Q: What does ML-r²SCAN+SOC give for Sr8P5Cl (C2/c)?
A: The spin-splitting energy ΔE (VB) is 0.0 meV.

Q: What does ML-DFT-HSE06 give for CsTlZnB2O5 (P-1)?
A: The predicted fundamental gap including spin–orbit effects is 4.5 eV.

Task: estimate the ML-r²SCAN+U shifted to the HSE06 gap result for BaAc3Cr3TiO12 (P2/c).
Answer: direct absorption edge (α = 10 μm⁻¹) 4.4 eV

Task: estimate the ML-r²SCAN+rVV10 result for Ca2MgSbAs (P21/m).
Answer: predicted ∂Eg/∂(ln V) 2.0 eV